Estimates, from a fitted model

ML-estimated band-gap energy [eV]
Sb$_5$BrO$_7$ 2.87
LiZr$_2$GaNi$_3$S$_9$ 1.15
Cs$_4$W$_2$Cl$_{10}$O 1.35
Li$_2$CdTe$_2$O$_8$ 3.64
Ga$_{0.05}$Pr$_{0.95}$AsO$_4$ 5.04
Ga3GeAg3S8 2.60
ZnGeAlN$_3$ 3.78
Ca$_3$Zn$_5$In$_2$O$_{11}$ 3.23
TlGaP$_{1.95}$Pt$_{0.05}$Se$_6$ (P$\bar{1}$) 2.00
RbSnPS5 2.57
Mg$_{0.97}$Hg$_{0.03}$Te 3.13
In0.204Ga0.796Sb0.8As0.2 0.55
Cs$_2$Ir(IO$_3$)$_6$ (R$\bar{3}$) 2.08
K$_2$RhC$_2$ 1.92
ZnZrSe$_6$ 1.33
NaBr$_{0.2}$Cl$_{0.8}$ 7.72
KNdSnGe$_{0.2}$S$_{3.8}$ 2.41
LiNdSe$_2$ 2.43
BrISr 5.54
Re$_{0.26}$W$_{0.74}$O$_3$ 1.95
Nd1.31La0.69HgSe4 1.59
Cu$_2$Si$_2$GeAs$_2$O$_{10}$ 2.73
Sr$_2$CdGe$_2$O$_7$ 4.43
PAsSe 1.76
LiMn$_{1.81}$Cr$_{0.19}$O$_4$ 1.26
SnBiSe 0.19
Rb$_2$SnBr$_{5.82}$I$_{0.18}$ 2.66
MgAlSiH 0.89
ZnGa$_{1.98}$In$_{0.02}$Se$_4$ 2.42
La$_{0.97}$Y$_{0.03}$NbO$_4$ 4.38
Pb0.76Sn0.24Te 0.10
K4S3 1.98